ML estimates for real and hypothetical materials

[ML-r2SCAN meta-GGA] BaY2TiO6 (space group Cmcm): D_calc = 5.03 g/cm³
[ML-r2SCAN+U+rVV10] PWF7 (space group C2/c): D_calc = 4.50 g/cm³
[ML-r2SCAN meta-GGA] Hf2Y3O5 (space group R-3m): D_calc = 8.04 g/cm³
[ML-r2SCAN+rVV10] Tl2UBr5F (space group Cm): D_calc = 6.04 g/cm³